Surrogate-model predictions

formula & space group & case & method & remark & result \\
\hline
α-Al2O3 & - & Nb_Al substitutional defect and one O atom in an interstitial position on neighbouring sites & estimated HSE06 & - & binding energy when E_F lies at the valence band's top -0.79 eV \\
3C-SiC & - & interstitial vanadium diffusion, net charge 0 & ML-estimated r²SCAN & - & migration barrier 2.27 eV \\
monoclinic HfO2 & P21/c & W in place of one Hf atom beside C in place of one Hf atom & ML-HSE06 & - & binding energy evaluated at mid-gap 0.95 eV \\
m-ZrO2 & - & Ba on Zr's site next to W on Zr's site & ML-predicted HSE06 & shallow levels aren't counted & transition level above valence band (+2/0) 1.11 eV \\
wurtzite GaN & - & S_N substitution beside niobium in place of one gallium atom & estimated HSE06 & shallow levels aren't counted & transition level above valence band (+3/+2) 1.35 eV \\